Learned estimates of DFT results for possibly hypothetical materials (not first-principles results).

Calculations on ZnBiF5 (P21/c) with ML-r2SCAN yield a hole mass of 3 m_e.
Calculations on CaCoF$_6$ (R$\bar{3}$) with ML-r2SCAN+U yield a hole mass of 11 m_e.
With ML-r2SCAN, we obtain for Ag$_4$O$_2$N$_2$Se (Pna2$_1$) a hole mass of 1.3 m_e.
Calculations on cubic CsRuBr6 (F-43m, no. 216) with ML-r2SCAN+rVV10 yield a hole mass of 1.7 m_e.
With ML-r2SCAN+rVV10, averaged at 300 K, we obtain for Cd(SH)Cl (P6$_3$mc) a mean hole mass of 1.9 mₑ.
With ML-r2SCAN+U, we obtain for RaV(AsO4)2 (C2/m) a hole mass of 10 m_e.
With ML-r2SCAN, we obtain for Cs2U3O8(TeO3)2 (P-1) a hole mass of 6 m_e.
With ML-r2SCAN+U+rVV10, we obtain for triclinic Mo2H4WBr6N2Cl7 (P-1) a hole mass of 8 m_e.
Calculations on CdCu2SiAs4SeS6 (Cm) with ML-r2SCAN yield a hole mass of 1.1 m_e.
Calculations on K$_6$CoGe$_2$Te$_6$HSe$_2$ (Cmcm) with ML-r2SCAN+rVV10 yield a hole mass of 1.8 m_e.
Calculations on CsK$_2$Au$_3$Bi$_2$ (R$\bar{3}$m) with ML-r2SCAN+rVV10 yield a hole mass of 0.4 m_e.
Calculations on triclinic Cu2HgSnTe2S2 (P1) with ML-r2SCAN+rVV10 yield a hole mass of 0.6 m_e.